Estimated by a model fitted to DFT

| compound | theory | remark | result |
|---|---|---|---|
| Pd(111) (Fm-3m)/TiSi2(001) (Fddd) | surrogate r2SCAN+rVV10 | - | work of separation per unit area 4.88 J m-2 |
| W(100) (Im-3m)/SnS2(0001) (P-3m1) | surrogate r2SCAN+rVV10 | this method failed a lab check: work of separation | work of separation per unit area 3.58 J m-2 |
| Al(111) on a Si-terminated CoSi(111) substrate | surrogate r2SCAN+rVV10 | this method has passed no lab check, and failed one on pairs that react | interface separation energy 3.08 J m-2 |
| Cmcm YGe(001) on P63/mmc Zr(10-10) | surrogate r2SCAN+rVV10 | - | work of separation per unit area 2.76 J m-2 |
| MoP2(010) (Cmc21)/CuAu3(111) (Pm-3m) | surrogate r2SCAN+rVV10 | - | work of separation per unit area 1.74 J m-2 |
| Pd2B(010) (Pnnm)/NaScO2(0001) (R-3m) | surrogate r2SCAN+rVV10 | this method failed a lab check: work of separation | work of separation per unit area 0.63 J m-2 |
| CoSi(110) (P213)/PdHg(110) (P4/mmm) | surrogate r2SCAN+rVV10 | - | work of separation per unit area 2.39 J m-2 |
| AlAs(111)B (F-43m)/PbI2(0001) (P63mc) [4H polytype] | surrogate r2SCAN+rVV10 | - | work of separation per unit area 0.28 J m-2 |